Machine-learning estimates, not calculations

{"formula": "cubic V3Sn(100) deposited on MAX-phase Ti2GaN(0001)", "xc": "ML-predicted r2SCAN+rVV10", "ideal work of separation (W_sep) [J/m^2]": 4.06}
{"formula": "Rh(111) on Al2SiO5(101) (andalusite structure)", "xc": "ML-predicted r2SCAN+rVV10", "remark": "this method failed a lab check: a work of adhesion's change between two substrates", "separation work [J/m^2]": 1}
{"formula": "Fm-3m Pt(111) on F-43m CdSe(111)A", "xc": "ML-predicted r2SCAN+rVV10", "remark": "this method failed a lab check: work of separation", "ideal work of separation (W_sep) [J/m^2]": 1.89}
{"formula": "rhombohedral PdCoO2(0001) deposited on trigonal AlPO4(0001)", "xc": "ML-predicted r2SCAN+rVV10", "remark": "this method failed a lab check: work of separation", "ideal work of separation (W_sep) [J/m^2]": 2.37}
{"formula": "cubic FeCo(110) deposited on tetragonal SnO2(110)", "xc": "ML-predicted r2SCAN+rVV10", "remark": "this method failed a lab check: work of separation", "ideal work of separation (W_sep) [J/m^2]": 1.9}
{"formula": "rhombohedral Ni3Se2(01-12) deposited on cubic BaSnO3(110)", "xc": "ML-predicted r2SCAN+rVV10", "remark": "this method failed a lab check: work of separation", "ideal work of separation (W_sep) [J/m^2]": 1.2}
{"formula": "cubic HoTl(111) deposited on hexagonal YCu5(11-21)", "xc": "ML-predicted r2SCAN+rVV10", "ideal work of separation (W_sep) [J/m^2]": 2.56}
{"formula": "Fm-3m ScB12(110) on I4/m Hf5Te4(100)", "xc": "ML-predicted r2SCAN+rVV10", "ideal work of separation (W_sep) [J/m^2]": 1.48}
{"formula": "Mg(0001) in contact with Sb2O3(100) (valentinite structure)", "xc": "ML-predicted r2SCAN+rVV10", "remark": "this method failed a lab check: a work of adhesion's change between two substrates", "separation work [J/m^2]": 0.34}
{"formula": "rhombohedral PtTe(0001) deposited on hexagonal Zr5Al3C(10-11)", "xc": "ML-predicted r2SCAN+rVV10", "ideal work of separation (W_sep) [J/m^2]": 1.84}
{"formula": "hexagonal ZrNi3(10-10) deposited on cubic TbHg(110)", "xc": "ML-predicted r2SCAN+rVV10", "ideal work of separation (W_sep) [J/m^2]": 3.21}
{"formula": "tetragonal Ta2Ni(101) deposited on orthorhombic SrSi6N8(100)", "xc": "ML-predicted r2SCAN+rVV10", "remark": "this method failed a lab check: work of separation", "ideal work of separation (W_sep) [J/m^2]": 3.31}
{"formula": "B2 YAg(110) deposited on TaN(10-10) (P-62m)", "xc": "ML-predicted r2SCAN+rVV10", "ideal work of separation (W_sep) [J/m^2]": 4.06}
{"formula": "CuAu(101) in contact with Mo-terminated SrMoO3(001) (cubic perovskite structure)", "xc": "ML-predicted r2SCAN+rVV10", "remark": "this method has passed no lab check, and failed one on pairs that react", "separation work [J/m^2]": 1.67}
{"formula": "P63/mmc Ta3AlC2(0001) on P63mc BeO(0001)A", "xc": "ML-predicted r2SCAN+rVV10", "remark": "this method failed a lab check: work of separation", "ideal work of separation (W_sep) [J/m^2]": 3.02}
{"formula": "hexagonal Zr5Si3(0001) deposited on cubic InP(111)B", "xc": "ML-predicted r2SCAN+rVV10", "remark": "this method failed a lab check: work of separation", "ideal work of separation (W_sep) [J/m^2]": 3.02}
{"formula": "P6/mmm MgB2(0001) on R-3c Ni3C(10-14)", "xc": "ML-predicted r2SCAN+rVV10", "ideal work of separation (W_sep) [J/m^2]": 4.62}
{"formula": "P21/m Ir4Si5(100) on Pm-3m RuAl(111)", "xc": "ML-predicted r2SCAN+rVV10", "ideal work of separation (W_sep) [J/m^2]": 4.59}
{"formula": "PuBr3-type DyCl3(021) deposited on tetragonal Cu2HgSiTe4(110)", "xc": "ML-predicted r2SCAN+rVV10", "ideal work of separation (W_sep) [J/m^2]": 0.19}
{"formula": "cubic Mo3Ga(111) deposited on cubic ZrO2(111)", "xc": "ML-predicted r2SCAN+rVV10", "remark": "this method failed a lab check: work of separation", "ideal work of separation (W_sep) [J/m^2]": 1.99}
{"formula": "trigonal Co2AlSi2(01-11) deposited on defect chalcopyrite ZnIn2Se4(100)", "xc": "ML-predicted r2SCAN+rVV10", "remark": "this method failed a lab check: work of separation", "ideal work of separation (W_sep) [J/m^2]": 0.88}
{"formula": "Im-3m Na(100) on I4/mmm Ca4As2O(101)", "xc": "ML-predicted r2SCAN+rVV10", "remark": "this method failed a lab check: work of separation", "ideal work of separation (W_sep) [J/m^2]": 0.64}
{"formula": "zircon-type NbBO4(110) deposited on hexagonal SrAgP(10-10)", "xc": "ML-predicted r2SCAN+rVV10", "ideal work of separation (W_sep) [J/m^2]": 0.48}
{"formula": "Rh(001) in contact with K-terminated KMgF3(001) (cubic perovskite structure)", "xc": "ML-predicted r2SCAN+rVV10", "remark": "this method failed a lab check: a work of adhesion's change between two substrates", "separation work [J/m^2]": 0.41}
{"formula": "orthorhombic Ti6Ge5(011) deposited on orthorhombic YSi(010)", "xc": "ML-predicted r2SCAN+rVV10", "ideal work of separation (W_sep) [J/m^2]": 2}
{"formula": "rhombohedral Ti5Al2C3(0001) deposited on bcc Mo(110)", "xc": "ML-predicted r2SCAN+rVV10", "ideal work of separation (W_sep) [J/m^2]": 4.74}
{"formula": "orthorhombic Pd2B(110) deposited on cubic SnTe(100)", "xc": "ML-predicted r2SCAN+rVV10", "remark": "this method failed a lab check: work of separation", "ideal work of separation (W_sep) [J/m^2]": 1.43}
{"formula": "orthorhombic NiSi(001) deposited on cubic Fe(110)", "xc": "ML-predicted r2SCAN+rVV10", "ideal work of separation (W_sep) [J/m^2]": 3.69}
{"formula": "hexagonal Ti2AlC(0001) deposited on hexagonal Cr2AlC(0001)", "xc": "ML-predicted r2SCAN+rVV10", "ideal work of separation (W_sep) [J/m^2]": 4.99}
{"formula": "hexagonal Re(0001) deposited on tetragonal ZnCN2(110)", "xc": "ML-predicted r2SCAN+rVV10", "remark": "this method failed a lab check: work of separation", "ideal work of separation (W_sep) [J/m^2]": 1.25}
{"formula": "cubic CsBr(110) deposited on half-Heusler LiZnN(110)", "xc": "ML-predicted r2SCAN+rVV10", "ideal work of separation (W_sep) [J/m^2]": 0.46}
{"formula": "fcc Pd(100) deposited on tetragonal MoO2(001)", "xc": "ML-predicted r2SCAN+rVV10", "ideal work of separation (W_sep) [J/m^2]": 2.13}